ML estimates for known or invented materials (not first-principles results).

Se4N4 (C2/c), N vacancy; ML-HSE (remark: further charges may be stable); (+/0) defect level above the top of the valence band 0.60 eV
Sn3O2F2 (P-31c), Sn_i defect; ML-r2SCAN+rVV10 with HSE06 band edges (remark: further charges may be stable); (+/0) defect level above the top of the valence band 1.35 eV
Zn3Lu2Se6 (R3), Se on Zn's site; ML-r2SCAN+rVV10 with HSE06 band edges (remark: further charges may be stable); (+/0) defect level above the top of the valence band 0.50 eV
Ga2S3 (I41/amd), S_Ga defect; ML-DD-RSH-CAM (remark: further charges may be stable); (+/0) defect level above the top of the valence band 1.13 eV
K9Y3Sc6CuIrS20 (P-1), Br_S defect; ML-HSE (remark: further charges may be stable); (+/0) defect level above the top of the valence band 2.01 eV
SrSiN2 (P21/c), C_N defect; ML-HSE (remark: further charges may be stable); (+/0) defect level above the top of the valence band 0.45 eV
NaAl6In9FeN16 (P63mc), N_Fe defect; ML-r2SCAN with HSE06 band edges (remark: further charges may be stable); (+/0) defect level above the top of the valence band 0.85 eV
Na2HfSi2O7 (P-1), Hf_Si defect; ML-r2SCAN with HSE06 band edges (remark: further charges may be stable); (+/0) defect level above the top of the valence band 1.08 eV
ZnInGeN3 (Cc), Ge_i defect; ML-HSE (remark: further charges may be stable); (+/0) defect level above the top of the valence band 2.07 eV
GdV4In3O16 (P21/c), v_V defect; ML-HSE (remark: further charges may be stable); (+/0) defect level above the top of the valence band 2.25 eV
CsHgBi (P21/m), V_Cs defect; ML-HSE (remark: further charges may be stable); (+/0) defect level above the top of the valence band 0.10 eV
ZnInGaO4 (Cmcm), Al on Zn's site; ML-r2SCAN with HSE06 band edges (remark: further charges may be stable); (+/0) defect level above the top of the valence band 2.71 eV
Ba3Y2O6 (I4/mmm), Sc_Ba defect; ML-HSE (remark: further charges may be stable); (+/0) defect level above the top of the valence band 3.76 eV
SrHgSnS4 (Ama2), Sb_S defect; ML-r2SCAN+rVV10 with HSE06 band edges (remark: further charges may be stable); (+/0) defect level above the top of the valence band 1.26 eV
Na3CdInGeAs4 (Pc), P_Ge defect; ML-r2SCAN with HSE06 band edges (remark: further charges may be stable); (+/0) defect level above the top of the valence band 0.89 eV
BaHf(BO3)2 (R-3c), Si_B defect; ML-HSE (remark: further charges may be stable); (+/0) defect level above the top of the valence band 3.78 eV
Ag2ZnSiS4 (Pmn21), Zn_Ag defect; ML-HSE (remark: further charges may be stable); (+/0) defect level above the top of the valence band 2.48 eV
Cs2Hg3Ge2S8 (P-1), S_Ge defect; ML-r2SCAN with HSE06 band edges (remark: further charges may be stable); (+/0) defect level above the top of the valence band 0.91 eV
Li6NCl3 (Ibca), interstitial Li; ML-HSE (remark: further charges may be stable); (+/0) defect level above the top of the valence band 3.57 eV
Ge (Fd-3m), Se_Ge defect; ML-r2SCAN with HSE06 band edges (remark: further charges may be stable); (+/0) defect level above the top of the valence band 0.55 eV
NaAlGe2O6 (C2/c), interstitial H; ML-r2SCAN with HSE06 band edges (remark: further charges may be stable); (+/0) defect level above the top of the valence band 4.39 eV
MgSe (P63mc), interstitial H; ML-HSE (remark: further charges may be stable); (+/0) defect level above the top of the valence band 2.07 eV
LaY7O12 (C2/c), Mg_La defect; ML-HSE (remark: further charges may be stable); (+/0) defect level above the top of the valence band 0.76 eV
AgAsTeO6 (P-31c), Gd_Ag defect; ML-HSE (remark: further charges may be stable; 4f levels left out); (+/0) defect level above the top of the valence band 2.01 eV